crystal	space group	method	longitudinal e_max [C/m2]
hexagonal Li3Ca3AlN4	P63mc, no. 186	ML-r2SCAN meta-GGA	0.48
triclinic NiCoAs2O7	P1, no. 1	ML-r2SCAN+U and HSE06	0.61
In3Al3Ta2S8	C2	ML-r2SCAN+rVV10 and r2SCAN	0.45
monoclinic Mg2Ge5N8	Cc, no. 9	ML-r2SCAN meta-GGA	0.37
tetragonal mercury selenogallate	I-4, no. 82	ML-r2SCAN meta-GGA	0.28
monoclinic Be2Sn2SbP3	C2, no. 5	ML-r2SCAN+rVV10 and r2SCAN	0.11
monoclinic Cu2VOF6	Cc, no. 9	ML-r2SCAN+U and HSE06	0.74
trigonal RbLiCrO4	P31c, no. 159	ML-r2SCAN meta-GGA	0.19
tetragonal Mg2HfSnN4	I-4, no. 82	ML-r2SCAN meta-GGA	0.75
trigonal Sr3Ga3PGe2O14	P321, no. 150	ML-r2SCAN+U and HSE06	0.40
orthorhombic Bi3MnO7	Ama2, no. 40	ML-r2SCAN+U	1.43
cubic Li10B14O25Br2	F23, no. 196	ML-r2SCAN meta-GGA	0.13